A fitted model's guesses for real and hypothetical materials.

ML-HSE06+SOC run on interface of Al0.25Ga0.75As0.75Sb0.25 with indium phosphide, pseudomorphic on InP(001) (remark: this method failed a lab check) finished: valence band step from InP to Al0.25Ga0.75As0.75Sb0.25 = 0.63 eV
ML-r²SCAN+rVV10 run on cubic LaNi2(111)/cubic strontium oxide (100) (remark: this method failed a lab check) finished: W_sep = 1.01 J/m^2
ML-r²SCAN+rVV10 with HSE06 band edges run on monolayer zirconium nitride chloride/hafnium(10-10) interface (remark: this method failed a lab check) finished: n-type barrier height = -0.24 eV
ML-r²SCAN+U run on BaNi4O8 [R-3m], (11-26) surface, from the bulk band edges finished: E_vac − E_VBM = 5.40 eV